Estimates, from a fitted model

Columns: ML-estimated enthalpy of formation [eV/atom]; ML-estimated atomic volume [Å³]; ML-estimated bulk modulus [gigapascals]; ML-estimated shear modulus [GPa]; ML-estimated Young's modulus [GPa]
Lu1 Rh1 S3: -1.36, 18.0, 110, 49, 120
Ba41 Ce5: -0.02, 60, 10, 6.0, 14
H6Se10O33: -0.71, 13.1, 22, 13, 33
CuPH3O5: -1.55, 9.6, 43, 25, 66
Ca1 Mg1 O4 Pd1: -2.13, 11.4, 140, 67, 170
Be1 Ga2 S4 (Pnma): -1.03, 19.3, 63, 35, 90
Ba1 Ce1 N2: -1.35, 18.6, 90, 44, 110
palladium monochloride: -0.47, 20, 35, 12, 31
Ga41 Ti8: -0.28, 16.8, 90, 49, 120
H2 K2 Li2 O5: -1.33, 12.1, 29, 15, 39
Al3 Rb2: -0.07, 32, 24, 13, 32
I4 K6 O1: -1.59, 37, 15, 7.8, 20
Mn4 Zn7: -0.11, 14.4, 90, 46, 120
Ga2 Tl1: 0.02, 22, 48, 11, 29
Pnma N₂H₈S₀.₄W₀.₆O₄: -0.84, 9.0, 20, 10, 26
Ba5 F19 Fe3: -3.50, 15.2, 50, 24, 61
Pr1 Zn2: -0.39, 22, 53, 23, 61
osmium tetrachloride (I4₁/amd): -0.57, 25, 15, 8, 22
Ce2 Ga1: -0.46, 28, 40, 22, 56
HfTa1.13Be1.87: -0.15, 14.5, 150, 90, 210
ferric selenide: -0.35, 18.2, 34, 18, 47
Br6 Cs3 Y1: -2.19, 42, 13, 6.2, 16
N3 Se1: 0.72, 16.8, 11, 6.7, 17
Al3 O7: -2.66, 9.3, 180, 120, 300